Neural-network predictions for possibly hypothetical materials (not simulated directly)

According to ML-r²SCAN, the PdMg–a-ZrO₂ interface (remark: a learned potential made the glass; this method failed a lab check) has an effective workfunction Φ_eff of 3.74 eV. According to ML-r²SCAN, Ir3Tc on amorphous ZrO2 (remark: a learned potential made the glass; this method failed a lab check) has an effective workfunction Φ_eff of 4.68 eV. At the ML-r²SCAN level, the BaOs–a-Al₂O₃ interface (remark: a learned potential made the glass; this method failed a lab check) shows an effective workfunction Φ_eff of 3.28 eV. At the ML-r²SCAN level, the LaAu–a-HfO₂ interface (remark: a learned potential made the glass; this method failed a lab check) shows an effective workfunction Φ_eff of 3.37 eV. According to ML-r²SCAN, the largely disordered HfNi–a-HfO₂ interface, interfacial oxygen 2 nm⁻² (remark: a learned potential made the glass; this method failed a lab check) has an effective workfunction Φ_eff of 3.63 eV. According to ML-r²SCAN, the crystalline Pt₃Ru–a-Al₂O₃ interface (remark: a learned potential made the glass; this method failed a lab check) has an effective workfunction Φ_eff of 5.47 eV. At the ML-r²SCAN level, the largely disordered LuNb–a-Al₂O₃ interface (remark: a learned potential made the glass; this method failed a lab check) shows an effective workfunction Φ_eff of 3.38 eV. At the ML-r²SCAN level, the BaTi–a-SiO₂ interface (remark: a learned potential made the glass; this method failed a lab check) shows an effective workfunction Φ_eff of 2.79 eV. At the ML-r²SCAN level, the crystalline La–a-ZrO₂ interface, interfacial oxygen 2 nm⁻² (remark: a learned potential made the glass; this method failed a lab check) shows an effective workfunction Φ_eff of 3.49 eV. According to ML-r²SCAN, the crystalline TaWN₂–a-HfSiO₄ interface, interfacial oxygen 2 nm⁻² (remark: a learned potential made the glass; this method failed a lab check) has an effective workfunction Φ_eff of 5.47 eV. According to ML-r²SCAN, the Tc₃Ti–a-HfSiO₄ interface (remark: a learned potential made the glass; this method failed a lab check) has an effective workfunction Φ_eff of 4.22 eV. At the ML-r²SCAN level, the crystalline Zr₃TiC₄–a-Al₂O₃ interface (remark: a learned potential made the glass; this method failed a lab check) shows an effective workfunction Φ_eff of 4.31 eV.